{"compound": "K₃Na₃As₂", "space_group": "R3̄m, #166", "method": "ML-r2SCAN+rVV10", "m_e* [m0]": 0.148}
{"compound": "Ba₂Ga₃NiF₁₅", "space_group": "Pban, #50", "method": "ML-r2SCAN+U", "m_e* [m0]": 12.1}
{"compound": "Sr(NO₃)₂·2H₂O", "space_group": "P2₁/c, #14", "method": "ML-r2SCAN+U+rVV10", "m_e* [m0]": 9.2}
{"compound": "Pr2H2IBr3", "space_group": "P3m1", "method": "ML-r2SCAN+rVV10", "m_e* [m0]": 1.72}
{"compound": "Pa₃Ta₂NbCrSi₂O₁₈", "space_group": "P2₁, #4", "method": "ML-r2SCAN", "m_e* [m0]": 8.4}
{"compound": "KNaCo₂Se₄", "space_group": "P3̄m1, #164", "method": "ML-r2SCAN", "m_e* [m0]": 0.60}
{"compound": "KBW₃SeO₁₄", "space_group": "C2, #5", "method": "ML-r2SCAN", "m_e* [m0]": 2.26}
{"compound": "Rb₄V₃SbPb₄O₁₆", "space_group": "Pmma, #51", "method": "ML-r2SCAN+rVV10", "m_e* [m0]": 2.47}